monoclinic GaHfBO5 [P21/c, #14], (010)-oriented surface by ML-r2SCAN meta-GGA → valence band maximum below the vacuum level 7.50 eV
triclinic Sr4Ta2AlGaO12 [P-1, #2], (12-2)-oriented surface by ML-r2SCAN meta-GGA → valence band maximum below the vacuum level 5.86 eV